A fitted model's guesses for known or invented materials (not simulated directly):

## monolayer α-In2Se3 (tetrahedral In down) on Td-WTe2
ML-r²SCAN+rVV10 with HSE06 band edges results
remark: this method failed a lab check
electron barrier: 0.7 eV